Neural-network predictions for materials that may not exist:

Task: estimate the ML-r2SCAN+rVV10 result for Sr4La2Hf3Si2Te9Se8 [Pm].
Answer: modulus of rigidity 20.5 GPa

Task: estimate the ML-GW (G0W0@r2SCAN) result for xenotime-type HoAsO₄ (remark: 4f levels left out).
Answer: predicted electronic band gap 7.18 eV

Q: What does ML-DFT (r2SCAN) give for Ca₃NbC₆ [P2₁/c]?
A: The predicted electronic band gap is 0.00 eV.

Q: What does ML-r2SCAN+rVV10 with HSE06 band edges give for a KErTe₂(101̄1)/TiO₂(100) [P4₂/mnm] stack, coincidence cell 2 (remark: 4f levels left out)?
A: The valence band offset (film relative to the substrate) is 2.92 eV.

Task: estimate the ML-DFT (r2SCAN) result for LuFe₃(BO₃)₄ [R32].
Answer: valence-band hole effective mass 3.3 mₑ

Q: What does ML-DFT (r2SCAN) give for the (013) surface plane of Zn₂NiTePd₇ [Imma]?
A: The electron work function is 4.68 eV.

Task: estimate the ML-r2SCAN with HSE06 band edges result for interstitial H in Dy2ScNbO7 [Imma] (in the growth that favours it most) (remark: further charges may be stable).
Answer: formation energy with the Fermi level at midgap 0.46 eV

Task: estimate the ML-r2SCAN+rVV10 result for amorphous Pb24Sb17Te59 (remark: a learned potential made the glass).
Answer: ρ 6.42 g/cm^3

Task: estimate the ML-DFT (r2SCAN) result for amorphous Sn48Mg27Ag25 oxide (remark: a learned potential made the glass).
Answer: static relative permittivity 14.6

Q: What does ML-r2SCAN+rVV10 give for amorphous Al78Si22 oxynitride with 43% N (remark: a learned potential made the glass)?
A: The formation energy relative to the pure elements is -2.30 eV atom⁻¹.

Q: What does ML-r2SCAN+rVV10 give for Ni₃IrSe₈ [P3̄m1]?
A: The predicted electronic band gap is 0.00 eV.

Task: estimate the ML-hybrid DFT (HSE06) result for Ag₂HgSiSe₄ [I4̄2m].
Answer: electronic part of the relative permittivity (εel) 7.63